# Approximate values from a learned model for real and hypothetical materials

GaP1−xSbx (x = 0.6875)/InxAl1−xP (x = 0.1875) interface grown on InP(001); ML-HSE06 + spin-orbit coupling (remark: this method failed a lab check); electron barrier from the first layer into the second -0.33 eV
rhombohedral Zn4BiO6 in R-3c; ML-r2SCAN (remark: without LO-TO splitting); top optical phonon 569 cm-1
CaTiO3 in Cmcm, neutral Ca vacancy, Ca-rich; ML-r²SCAN+rVV10; defect formation energy 9.36 eV
orthorhombic Co8Cd3RhGe4Pd8Se8 in Imm2; ML-r²SCAN+rVV10; bulk modulus 114 GPa